Task: estimate the ML-r2SCAN+rVV10 result for a Mo(110) contact to monolayer Bi<sub>2</sub>Se<sub>3</sub>.
Answer: work of separation without relaxation 4.8 J/m2

Task: estimate the ML-r2SCAN+rVV10 result for a-Al<sub>0.84</sub>Nb<sub>0.08</sub>Ti<sub>0.08</sub>O<sub>x</sub> (remark: a learned potential made the glass).
Answer: material density 3.5 g/cc

Task: estimate the ML-DFT (r2SCAN) result for a NiLa/a-HfO<sub>2</sub> stack (remark: a learned potential made the glass).
Answer: ideal work of separation with unrelaxed surfaces 2.8 J/m2

Task: estimate the ML-DFT (r2SCAN) result for the Pd–Ba antisite pair in rhombohedral GaPd<sub>2</sub>Ba in R-3, #148 (charge: 0).
Answer: antisite pair formation energy (nearby sites) 3.5 eV

Task: estimate the ML-r2SCAN+rVV10 result for cubic YB<sub>6</sub>(110) on cubic CrN(100) (remark: this method failed a lab check).
Answer: ideal work of separation (W<sub>sep</sub>) 2.3 J/m2

Task: estimate the ML-DFT (r2SCAN) result for a Co<sub>3</sub>Hf/a-ZrO<sub>2</sub> stack (remark: a learned potential made the glass; this method failed a lab check).
Answer: effective work function (EWF) 4.0 eV

Q: What does ML-r2SCAN+rVV10 give for amorphous In54Co23Sn15Mg8 oxide (remark: a learned potential made the glass)?
A: The E-modulus is 111 GPa.

Q: What does ML-r2SCAN and r2SCAN+rVV10 give for monoclinic H<sub>21</sub>C<sub>11</sub>N<sub>2</sub>O in Cc, #9?
A: The ε<sub>∞</sub> is 2.5.

Task: estimate the ML-r2SCAN with hybrid band edges result for amorphous Ba0.7Ra0.3O1 on GaN (remark: a learned potential made the glass; this method failed a lab check).
Answer: conduction band discontinuity (barrier for electrons) 0.6 eV

Q: What does ML-DFT (r2SCAN) give for orthorhombic Al<sub>2</sub>ZnGeN<sub>4</sub> in Pmn2<sub>1</sub>, #31?
A: The ε<sub>∞</sub> is 4.7.

Task: estimate the ML-r2SCAN with HSE06 band edges result for the point defect O<sub>i</sub> in trigonal Ga<sub>2</sub>O<sub>3</sub> in P-3m1, #164 (in the growth that favours it most) (remark: further charges may be stable).
Answer: formation energy ΔE<sub>f</sub> with the Fermi level at the center of the bandgap 3.2 eV

Task: estimate the ML-r2SCAN+rVV10 result for F-43m ZnS(110) on Pm-3m Ca3SnO(110) (remark: this method failed a lab check).
Answer: ideal work of separation (W<sub>sep</sub>) 0.9 J/m2

Task: estimate the ML-DFT (r2SCAN) result for amorphous SiO2/HfO2 with an oxide layer of 75% Dy and 25% U (remark: a learned potential made the glass; this method failed a lab check; the HfO2 is largely crystalline).
Answer: ΔV<sub>th</sub> -0.26 V

Task: estimate the ML-hybrid DFT (HSE06) result for orthorhombic LaSr<sub>2</sub>O<sub>3</sub> in Pnma, #62.
Answer: predicted band gap 0.0 eV

Q: What does ML-r2SCAN+rVV10 give for the point defect v<sub>Sb</sub><sup>×</sup> in rhombohedral ScSbTe<sub>3</sub> in R3m, #160 (Sb-rich)?
A: The formation enthalpy is 0.7 eV.

Task: estimate the ML-DFT (r2SCAN) result for AlSb3O6 in Pmmn.
Answer: effective mass of electrons 0.7 m_0

Task: estimate the ML-DFT (r2SCAN) result for orthorhombic MgGd<sub>2</sub>O<sub>4</sub> in Pnma, #62.
Answer: ε<sub>∞</sub> 3.7

Q: What does ML-DFT (r2SCAN) give for Ti at infinite dilution in cubic Pd in Pm-3n, #223?
A: The solution enthalpy referenced to the pure solute element is -3.2 eV.

Task: estimate the ML-r2SCAN+rVV10 result for monoclinic HgK<sub>2</sub>TeSe in P2<sub>1</sub>/m, #11.
Answer: effective mass of electrons 0.23 m_0

Q: What does ML-DD-RSH-CAM give for the point defect N<sub>O</sub> in triclinic C<sub>16</sub>H<sub>16</sub>O<sub>5</sub>S in P-1, #2 (remark: further charges may be stable)?
A: The (+/0) thermodynamic transition level above the valence band edge is 1.1 eV.

Task: estimate the ML-DFT (r2SCAN) result for Sr5NdSi8Rh2 in I4/mmm, #139.
Answer: electrical resistivity at 300 K 97 μΩ cm

Q: What does ML-r2SCAN+rVV10 and HSE06 give for monoclinic AuC<sub>2</sub>Se<sub>2</sub>O<sub>6</sub>F<sub>6</sub> in Pc, #7?
A: The static relative permittivity is 5.2.

Task: estimate the ML-DFT (r2SCAN) result for MnV2NiPd2C2 in R-3.
Answer: formation energy from the elements -0.3 eV atom⁻¹

Q: What does ML-DFT (r2SCAN) give for the (001) face of tetragonal Ta<sub>2</sub>C<sub>3</sub> in P-4m2, #115?
A: The surface energy per unit area is 1.6 J/m2.

Task: estimate the ML-r2SCAN+rVV10 result for orthorhombic CaSc<sub>2</sub>Te<sub>4</sub> in P222<sub>1</sub>, #17.
Answer: B<sub>0</sub> 45 GPa

Q: What does ML-DFT (r2SCAN) give for rhombohedral Sc<sub>5</sub>Zn<sub>6</sub>N<sub>9</sub> in R-3m, #166?
A: The predicted band gap is 0.7 eV.

Q: What does ML-DFT (r2SCAN) give for Sr3Zn9Fe4Co4 in P1?
A: The formation energy from the elements is 0.0 eV atom⁻¹.

Q: What does ML-DFT (r2SCAN) give for K7TaO6 in R3?
A: The G is 14 GPa.

Task: estimate the ML-r2SCAN+rVV10 with HSE06 band edges result for monolayer phosphorene on Zr(10-10) (remark: this method failed a lab check).
Answer: Schottky barrier height for electrons 1.0 eV

Q: What does ML-DFT (r2SCAN) give for hydrogen in palladium at 750 K?
A: The GB segregation free energy is -0.1 eV.

Task: estimate the ML-hybrid DFT (HSE06) result for the point defect Sb<sub>S</sub> in monoclinic Ru<sub>3</sub>SeS<sub>5</sub> in P2<sub>1</sub>, #4 (remark: further charges may be stable).
Answer: (0/-) thermodynamic transition level above the valence band edge 0.3 eV

Q: What does ML-DFT (r2SCAN) give for the (30-1) face of monoclinic Al<sub>2</sub>Co<sub>2</sub>AsP<sub>3</sub> in C2, #5?
A: The surface energy per unit area is 1.1 J/m2.